Surrogate-model predictions for possibly hypothetical materials (not simulated directly):

Q: What does ML-r2SCAN and r2SCAN+rVV10 give for tetragonal potassium tetraiodopalladate (K2PdI4) [P4_2/mnm, No. 136]?
A: The ionic part of the relative permittivity is 1.84.

Q: What does ML-r2SCAN+U shifted to the HSE06 gap give for La3KCr2O8 [P-3m1]?
A: The Abbe coefficient is 28.4.

Task: estimate the ML-r2SCAN+rVV10 and r2SCAN result for rhombohedral Sr3Sc2Po2S4 [R-3m, No. 166].
Answer: ⟨ħω_LO⟩ 30.2 meV

Q: What does ML-r2SCAN+rVV10 give for orthorhombic CaOs3Bi5 [Cmcm, No. 63]?
A: The largest atomic magnetic moment is 0.349 μB.